Properties predicted by machine learning for known or invented materials (not simulated directly).

Q: What does ML-r²SCAN+rVV10 with HSE06 band edges give for a film of TiN (100) [Fm-3m] on Bi2O2S (110) [Pnnm], lattice match 3 (remark: this method failed a lab check)?
A: The hole barrier is 2.00 eV.

Q: What does ML-r²SCAN+SOC give for monoclinic B4F4H16P4 in #8?
A: The valence spin splitting is 0.02 meV.

Task: estimate the ML-r2SCAN result for tetragonal Zn5Mn4Au intermetallic in #123.
Answer: resistivity times mean free path 14.2 ×10⁻¹⁶ Ω m²

Q: What does ML-r2SCAN give for orthorhombic CaCuAs2 (calcium copper arsenide) in #63?
A: The resistivity times mean free path along worst axis is 131 ×10⁻¹⁶ Ω m².